Rough figures, taken from calculations and perturbed at random

compound & symmetry & case & method & remark & result \\
\hline
wurtzite AlN & P63mc & Ga on Al's site next to S on N's site & approximate HSE & - & binding energy (positive if they attract) (between neutral defects) 0.35 eV \\
monoclinic HfO2 & P21/c & Si on Hf's site next to interstitial N & approximate HSE & N_i can rearrange into a lower defect & binding energy (positive if they attract) (Si_Hf(0) + N_i(-1) → Si_Hf–N_i(-1)) 1.08 eV \\
sapphire (Al2O3) & - & H interstitial complexed with a Mg atom occupying an Al lattice site & approximate HSE & - & binding energy (positive if they attract) (Mg_Al(-1) + H_i(-1) → Mg_Al–H_i(-2)) -0.24 eV \\
InGaZnO4 & P2/m, #10 & native O interstitial complexed with a Si atom occupying a Ga lattice site, ordered alloy structure & approximate HSE & - & binding energy (positive if they attract) (Si_Ga(+1) + O_i(0) → Si_Ga–O_i(+1)) 0.01 eV \\
Si & - & diffusion of interstitial Sn, q=+2 & approximate r²SCAN & - & migration barrier (in all three dimensions) 1.14 eV \\
Cu2O & Pn-3m & Mg on Cu's site next to Zn on Cu's site & approximate HSE & the host may rearrange around Mg_Cu–Zn_Cu(+1) & transition level below conduction band (+2/+1) 1.52 eV \\
ordered Hf0.5Zr0.5O2 & Pc, #7 & Sc atom occupying a Hf lattice site, ordered alloy structure & approximate HSE & the host may rearrange around Sc_Hf(+1) & transition level above valence band (+1/0) 0.8 eV \\
C & Fd-3m, #227 & divacancy (V2) & approximate HSE & - & transition level above valence band (+1/0) 1.26 eV \\
α-quartz SiO2 & - & K interstitial complexed with a Hf atom occupying a Si lattice site & approximate HSE & - & binding energy (positive if they attract) (Fermi level at the valence band's top) 0.72 eV \\
4H-SiC & - & P atom occupying a C lattice site complexed with a B atom occupying a Si lattice site & approximate HSE & B_Si–P_C(0) can rearrange into a lower defect & binding energy (positive if they attract) (between neutral defects) 4.5 eV \\
In2O3 & Ia-3 & Hf migration by the vacancy mechanism, bixbyite, on In's site, paired with a vacancy of In, charge -2 & approximate r²SCAN & - & migration barrier (in all three dimensions) 2.75 eV \\
C-type Sc2O3 & - & Si atom occupying a Sc lattice site complexed with a N atom occupying an O lattice site & approximate HSE & - & binding energy (positive if they attract) (N_O(+4) + Si_Sc(+1) → N_O–Si_Sc(+5)) 0.73 eV \\
GaN & - & F interstitial complexed with an As atom occupying a N lattice site & approximate HSE & the host may rearrange around As_N–F_i(+1); As_N–F_i can rearrange into a lower defect; the host may rearrange around As_N–F_i(+3) & transition level above valence band (+3/+1) 0.67 eV \\
GaAs & - & As-site vacancy complexed with a B atom occupying a Ga lattice site & approximate HSE & the host may rearrange around B_Ga–v_As(-1); B_Ga–v_As can rearrange into a lower defect; v_As can rearrange into a lower defect & binding energy (positive if they attract) (B_Ga(0) + v_As(-1) → B_Ga–v_As(-1)) -0.32 eV \\
sinoite (Si2N2O) & - & oxygen divacancy & approximate HSE & - & binding energy (positive if they attract) (v_O(-1) + v_O(0) → v_O–v_O(-1)) 0.33 eV \\
monoclinic ZrO2 & P21/c & Sr on Zr's site next to Sr on Zr's site & approximate HSE & the host may rearrange around Sr_Zr–Sr_Zr(0); the host may rearrange around Sr_Zr(0) & binding energy (positive if they attract) (between neutral defects) 1.51 eV \\
bixbyite Y2O3 & - & Zr atom occupying an Y lattice site complexed with a Ca atom occupying an Y lattice site & approximate HSE & - & binding energy (positive if they attract) (Fermi level at mid-gap) 0.39 eV \\
HfSiO4 & I41/amd & N on O's site next to Ti on Hf's site & approximate HSE & - & transition level below conduction band (0/-1) 4.88 eV \\
tetragonal GeO2 & - & N atom occupying an O lattice site & approximate HSE & the host may rearrange around N_O(+4) & transition level above valence band (+4/0) 0.85 eV \\
2H-MoS2 & P63/mmc & Se on S's site next to Ti on Mo's site & approximate HSE & - & binding energy (positive if they attract) (Se_S(0) + Ti_Mo(0) → Se_S–Ti_Mo(0)) 0.1 eV \\
hexagonal La2O3 & P-3m1, #164 & O-site vacancy & approximate HSE & - & transition level above valence band (+2/+1) 3.28 eV \\
zinc-blende AlAs & F-43m & Be on Al's site next to a vacancy of As & approximate HSE & - & binding energy (positive if they attract) (Be_Al(-1) + v_As(+1) → Be_Al–v_As(0)) 1.04 eV \\
Ga2O3 & C2/m, #12 & diffusion of interstitial Si, β-phase, q=+4 & approximate HSE & In r2SCAN a form with the displaced host atom further from the guest, or the host further rearranged, lies up to 0.2 eV below the lowest compact form & migration barrier (along [0 0 1]) 1.55 eV \\
BeO & P63mc & Ga migration by the interstitial mechanism, wurtzite, charge +1 & approximate r²SCAN & - & migration barrier (within the (0 0 1) plane) 1.36 eV \\